Rough figures, taken from calculations and perturbed at random

approximate DFT-HSE06 predicts that a Hf monovacancy complexed with a H interstitial in orthorhombic HfO₂ (Pca2₁, #29) (remark: the host may rearrange around v_Hf–H_i(0); v_Hf(0) can rearrange into a lower defect; the host may rearrange around v_Hf(0); v_Hf can rearrange into a lower defect) has a pair binding energy (energy cost of separating the pair) for neutral defects of 6.09 eV.

approximate DFT-HSE06 gives substitutional In complexed with a F interstitial in c-Si a pair binding energy (energy cost of separating the pair) for Fermi level at the conduction band minimum of 0.25 eV.

approximate DFT-HSE06 predicts that Zr on Si's site next to Zr on Si's site in α-quartz SiO2 (P3221) has a pair binding energy (energy cost of separating the pair) for (Zr_{Si}-Zr_{Si})⁰ from Zr_{Si}⁰ + Zr_{Si}⁰ of -0.26 eV.

approximate DFT-HSE06 predicts that Cl on O's site next to Hf on Zr's site in monoclinic ZrO2 (P21/c) has a pair binding energy (energy cost of separating the pair) for (Cl_{O}-Hf_{Zr})⁻¹ from Cl_{O}⁻¹ + Hf_{Zr}⁰ of 0.32 eV.

approximate DFT-HSE06 predicts that a N substitutional on O complexed with a Si substitutional on Hf in monoclinic HfZrO₄ (Pc, #7) (an ordered alloy) (remark: N_O–Si_Hf(+7) may not be converged; the host may rearrange around N_O(+7); N_O(+7) may not be converged) has a pair binding energy (energy cost of separating the pair) for Fermi level at the host's own trapped hole's level of 2.56 eV.

approximate DFT-HSE06 predicts that a Sn substitutional on Ga complexed with a Ga monovacancy in α-GaN has a pair binding energy (energy cost of separating the pair) for Fermi level in the middle of the gap of 0.72 eV.

approximate DFT-HSE06 predicts that a C substitutional on N complexed with a Ga substitutional on Al in wurtzite AlN (P6₃mc, #186) has a pair binding energy (energy cost of separating the pair) for (C_{N}-Ga_{Al})⁺¹ from C_{N}⁺¹ + Ga_{Al}⁰ of 0.05 eV.

approximate DFT-HSE06 predicts that C on B's site next to a vacancy of N in BN (F-43m) (remark: C_B–v_N(-2) can rearrange into a lower defect; the host may rearrange around C_B–v_N(-2); C_B–v_N can rearrange into a lower defect; v_N can rearrange into a lower defect) has a pair binding energy (energy cost of separating the pair) for (C_{B}-V_{N})⁻² from C_{B}⁻¹ + V_{N}⁻¹ of 3.38 eV.

approximate DFT-HSE06 gives an Al substitutional on Ti complexed with a N substitutional on O in anatase TiO₂ a pair binding energy (energy cost of separating the pair) for (Al_{Ti}-N_{O})⁻² from Al_{Ti}⁻¹ + N_{O}⁻¹ of -0.02 eV.

approximate DFT-HSE06 predicts that a Ga substitutional on In complexed with an In monovacancy in bixbyite In₂O₃ (Ia3̄, #206) has a pair binding energy (energy cost of separating the pair) for (Ga_{In}-V_{In})⁰ from Ga_{In}⁰ + V_{In}⁰ of 0.68 eV.

approximate DFT-HSE06 predicts that an Al substitutional on Ga complexed with the O self-interstitial in monoclinic InGaZnO₄ (P2/m, #10) (an ordered alloy) has a pair binding energy (energy cost of separating the pair) for (Al_{Ga}-Oᵢ)⁻² from Al_{Ga}⁰ + Oᵢ⁻² of 0.27 eV.

approximate DFT-HSE06 predicts that In on Zn's site next to Si on Zn's site in wurtzite ZnO (P63mc) has a pair binding energy (energy cost of separating the pair) for neutral defects of -0.87 eV.